Machine-learning estimates, not calculations

4H-SiC in P63mc, Sr on Si's site next to vanadium (V, which isn't a vacancy) on Si's site
functional: ML-predicted HSE06 hybrid DFT
binding energy E_b for (Sr(Si)-vanadium(Si))′′′ formed from Sr(Si)′′ + vanadium(Si)′ (energy released on pairing): -0.67 eV

monoclinic hafnium oxide, vacancy–bromine complex (v(Hf)–Br(O))
functional: ML-predicted HSE06 hybrid DFT
remark: shallow levels aren't counted
transition level ε(−/3−) measured from the VBM: 2.42 eV

monoclinic ordered Hf0.5Zr0.5O2 in No. 7, magnesium–cadmium complex (Mg(Hf)–Cd(Zr)), ordered alloy
functional: ML-estimated HSE06 hybrid DFT
binding energy E_b for (Cd(Zr)-Mg(Hf))′′ formed from Cd(Zr)′ + Mg(Hf)′ (energy released on pairing): 0.75 eV

α-quartz silica in No. 154, beryllium–germanium complex (Be(i)–Ge(Si))
functional: estimated HSE06 hybrid DFT
remark: shallow levels aren't counted
transition level ε(0/2−) measured down from the CBM: 0.26 eV

α-Al2O3 in R-3c, vacancy of Al next to a vacancy of Al
functional: ML-estimated HSE06 hybrid DFT
binding energy E_b for (v(Al)-v(Al))^{×} formed from v(Al)^{×} + v(Al)^{×} (energy released on pairing): 1.46 eV